# Learned estimates of DFT results for materials that may not exist (not calculations)

ML-r2SCAN on a learned potential's paths run on BaMn2S4O12 (space group P-1), barium vacancy migration, ion charge: 2, path: the easiest finished: activation energy for migration = 1.66 eV
ML-r2SCAN+U on a learned potential's paths run on FeRaO3 (space group P63/mmc), oxygen vacancy migration, ion charge: -2, path: the easiest finished: activation energy for migration = 0.97 eV
ML-r2SCAN on a learned potential's paths run on AlN (space group P63mc), nitrogen vacancy migration, ion charge: -3, path: the easiest finished: activation energy for migration = 3.15 eV
ML-r2SCAN on a learned potential's paths run on Co7Ru (space group Fm-3m), cobalt vacancy migration, path: the easiest finished: activation energy for migration = 0.97 eV
ML-HSE06 on a learned potential's paths run on Zn2MnSb2O8 (space group C2/c), Zn migration by the vacancy mechanism, charge: 2, path: the easiest finished: activation energy for migration = 0.84 eV
ML-r2SCAN on a learned potential's paths run on Sr5Ge8O21 (space group C2/c), strontium vacancy migration, ion charge: 2, path: the easiest finished: activation energy for migration = 1.69 eV
ML-r2SCAN on a learned potential's paths run on TaScO4 (space group C2/m), scandium vacancy migration, ion charge: 3, path: the easiest finished: activation energy for migration = 1.86 eV
ML-r2SCAN on a learned potential's paths run on ScPdPbS3 (space group Cmcm), palladium diffusing interstitially, ion charge: 1, path: the easiest finished: activation energy for migration = 0.49 eV
ML-HSE06 on a learned potential's paths run on PdCu4Li7F18 (space group P-3m1), lithium diffusing interstitially, ion charge: 1, path: the easiest finished: activation energy for migration = 0.35 eV
ML-r2SCAN on a learned potential's paths run on CdHf2B3 (space group R-3m), boron diffusing interstitially, path: the easiest finished: activation energy for migration = 0.95 eV
ML-HSE06 on a learned potential's paths run on Cu2SiS3 (space group C2), copper diffusing interstitially, ion charge: 2, path: the easiest finished: activation energy for migration = 0.16 eV